Estimates, from a fitted model

Columns: ML-estimated refractive index n; ML-estimated shear modulus [GPa]
K3Zn2SbO6 is 1.78, 37
Li14Na6Al5O16Cl3 is 1.59, 34
Ca2CdP2(H2S5)2 is 2.14, 16
LiScGe0.1Si1.9O6 is 1.70, 65
BaH6C4SO9 is 1.66, 12
Sr0.0145Ba0.0145Hf0.029Al0.942As is 3.04, 36
CaMg0.97Sc0.03SnO4 is 1.86, 76
Sr5O2(VO4)2 is 1.91, 37
La15HoO24 is 2.01, 47
CsIO2 is 1.76, 9
TbSbO4 is 1.95, 68
CsLu0.995Tb0.005F4 is 1.47, 20
Cs2Cd2Se3S12 (P213) is 2.23, 9
K3BiGe3H2O10 is 1.72, 21
CaZrIr2O7 is 2.37, 73
AsH5 is 1.63, 4.3